Machine-learning estimates, not calculations

* hexagonal titanium(0001) covered by cubic yttrium hexaboride (111): ML-estimated r²SCAN+rVV10 ideal work of separation 4.2 J/m²
* cubic carbon(100) covered by β-TeO$_{3}$(01$\bar{1}$2): ML-estimated r²SCAN+rVV10 ideal work of separation 2.4 J/m²
* trigonal tin disulfide (0001) covered by rhombohedral gallium fluoride (0001): ML-estimated r²SCAN+rVV10 ideal work of separation 0.1 J/m²
* I4/mcm Hf2Ge(112) on Fd-3m LaRh2(111): ML-estimated r²SCAN+rVV10 ideal work of separation 3.9 J/m²
* cubic nickel monoaluminide (110) covered by hexagonal Pm(0001): ML-estimated r²SCAN+rVV10 ideal work of separation 2.8 J/m²
* Fe(110) on W2C(111) (ζ-Fe2N structure): ML-estimated r²SCAN+rVV10 (remark: this method has passed no lab check, and failed one on pairs that react) ideal work of separation 4.2 J/m²
* trigonal lanthanum oxysulfide (0001) covered by monoclinic Pt$_{3}$Si(11$\bar{1}$): ML-estimated r²SCAN+rVV10 (remark: this method failed a lab check: work of separation) ideal work of separation 1.3 J/m²
* Pb(001) on Ni2B(112) (CuAl2 structure): ML-estimated r²SCAN+rVV10 (remark: this method has passed no lab check, and failed one on pairs that react) ideal work of separation 2.2 J/m²
* tetragonal dihafnium silicide (211) covered by tetragonal dinickel boride (110): ML-estimated r²SCAN+rVV10 ideal work of separation 4.6 J/m²
* film of cerium(111) on B-terminated hafnium diboride (0001) (aluminium diboride structure): ML-estimated r²SCAN+rVV10 (remark: this method has passed no lab check, and failed one on pairs that react) ideal work of separation 5.7 J/m²
* I-42d AgAlTe2(110) on R-3c GaF3(10-14): ML-estimated r²SCAN+rVV10 ideal work of separation 0.9 J/m²
* P63/mmc Be(0001) on P6/mmm YGa2(10-11): ML-estimated r²SCAN+rVV10 ideal work of separation 2.3 J/m²
* cubic aluminum arsenide (110) covered by α2-Ti$_{3}$Al(20$\bar{2}$1): ML-estimated r²SCAN+rVV10 (remark: this method failed a lab check: work of separation) ideal work of separation 2.3 J/m²
* monoclinic gallium oxide (100) covered by hexagonal cobalt(0001): ML-estimated r²SCAN+rVV10 (remark: this method failed a lab check: work of separation) ideal work of separation 1 J/m²